Predictions of a model fitted to DFT for real and hypothetical materials (not first-principles results):

Crystal; Symmetry; Method; Reflectance below the gap
Si2N3H (silicon nitride imide); No. 36; ML-hybrid DFT (HSE06); 0.095
HoBi2O4Br; No. 123; ML-DFT (r2SCAN); 0.156
ordered Zn0.5Hg0.5O; No. 33; ML-hybrid DFT (HSE06); 0.128
ZnCrO4 (zinc chromate(VI)); No. 63; ML-hybrid DFT (HSE06); 0.113